These calculated values have been blurred a little, so none is exact

{"compound": "baddeleyite-type HfO2", "system": "F(i)–S(O) center", "method": "approximate HSE06 hybrid DFT", "remark": "S_O–F_i can rearrange into a lower defect", "transition level above valence band (+2/+1) [eV]": 1.75}
{"compound": "4H-SiC", "system": "N(C)–Mg(Si) center", "method": "approximate HSE06 hybrid DFT", "binding energy (positive if they attract) (Fermi level at the valence band's top) [eV]": 0.58}